Surrogate-model predictions

{"compound": "α-Al2O3", "system": "Zn_Al substitution beside a calcium atom occupying an aluminum site", "method": "estimated HSE06", "remark": "shallow levels aren't counted", "transition level below conduction band (+2/+1) [eV]": 7.84}